Predictions of a model fitted to DFT for materials that may not exist (not calculations).

We ran ML-r2SCAN meta-GGA on a neutral O vacancy (VO) in monoclinic Ba3 O12 Sr1 Te2 Zn2 in No. 3 (O-rich regime) and found that its formation energy E_f is 2.82 eV.